- Nb₈Sn₃Pb₃ in #220, (321)-oriented surface: ML-r2SCAN surface energy σ 1.46 J m⁻²
- Sr₂GeS₄ in #62, (011)-oriented surface: ML-r²SCAN+rVV10 surface energy σ 0.60 J m⁻²
- H4O4S in P212121, (102) surface: ML-r²SCAN+rVV10 surface energy σ 0.25 J m⁻²
- Ti₂VOs₃ in #164, (10-12)-oriented surface: ML-r2SCAN surface energy σ 3.05 J m⁻²
- TbZr₂Si₂ in #127, (201)-oriented surface: ML-r2SCAN surface energy σ 1.68 J m⁻²
- CrFe3Rh4 in Pmma, (001) surface: ML-r2SCAN surface energy σ 2.22 J m⁻²
- Y₁₁Ni₄In₉ in #146, (0001)-oriented surface: ML-r2SCAN surface energy σ 1.17 J m⁻²
- K₂GaF₅ in #63, (001)-oriented surface: ML-r2SCAN surface energy σ 0.29 J m⁻²
- TaGa₆Cu₆ in #166, (01-15)-oriented surface: ML-r2SCAN surface energy σ 1.19 J m⁻²
- MgHfN2 in P3m1, (0001) surface: ML-r2SCAN surface energy σ 1.63 J m⁻²
- GaSe₂ in #14, (130)-oriented surface: ML-r2SCAN surface energy σ 0.18 J m⁻²
- BiMo₂B₃O₁₂ in #141, (116)-oriented surface: ML-r2SCAN surface energy σ 0.36 J m⁻²
- FeNi4Pt4 in I4/mmm, (114) surface: ML-PBEsol surface energy σ 2.10 J m⁻²
- MgCaO3 in R-3, (14-50) surface: ML-r2SCAN surface energy σ 1.01 J m⁻²
- Ga₂Ge in #123, (112)-oriented surface: ML-r2SCAN surface energy σ 0.44 J m⁻²
- GaB₃₂Si₃₁ in #215, (110)-oriented surface: ML-r2SCAN surface energy σ 2.02 J m⁻²